Surrogate-model predictions

| Formula | Symmetry | System | Theory | Remark | Result |
|---|---|---|---|---|---|
| HfO2 | Pca21 | substitutional Ca on the Hf site adjacent to Ta at a site normally held by Hf | ML-HSE06 | - | binding energy associated with Ca_Hf(-2) + Ta_Hf(0) → Ca_Hf–Ta_Hf(-2) 0.16 eV |
| 4H-SiC | - | complex of N on the Si site and a H atom at an interstitial site | ML-predicted HSE06 | - | binding energy (positive if they attract) (N_Si(+1) + H_i(+1) → N_Si–H_i(+2)) 0.91 eV |
| low quartz (SiO2) | - | As on Si's site next to interstitial Be | surrogate HSE06 | shallow levels aren't counted | +1/-1 thermodynamic level (from VBM) 6.44 eV |
| alpha-quartz GeO2 | P3121 | Li on Ge's site next to interstitial vanadium (V, which isn't a vacancy) | surrogate hybrid DFT (HSE06) | - | binding energy (positive if they attract) (between neutral defects) 7.95 eV |
| wurtzite BeO | - | Zn on Be's site next to interstitial H | estimated HSE06 | - | fixed-charge binding energy for Zn_Be(+1) + H_i(+1) → Zn_Be–H_i(+2) -0.76 eV |
| monoclinic ZrO2 | P21/c | In_Zr-La_Zr pair | ML-estimated HSE06 | shallow levels aren't counted | depth of the +1/0 level below the CBM 4.8 eV |
| monoclinic Ga2O3 | - | complex of Ca at a Ga site and a Re_Ga substitution | ML-estimated HSE06 | shallow levels aren't counted | transition level below conduction band (+2/+1) 2.35 eV |
| α-Al2O3 | - | Cl atom occupying an O site next to interstitial N | estimated HSE06 | - | neutral-state association energy 5.14 eV |